Machine-learning estimates, not calculations

Q: What does ML-predicted HSE give for a cadmium-on-hafnium substitution complexed with cobalt in an interstitial position ($\mathrm{Cd_{Hf}}$–$\mathrm{Co_{i}}$) in baddeleyite-type HfO$_{2}$?
A: The E$_{b}$ for Fermi level in the middle of the gap (energy released on pairing) is 1.51 eV.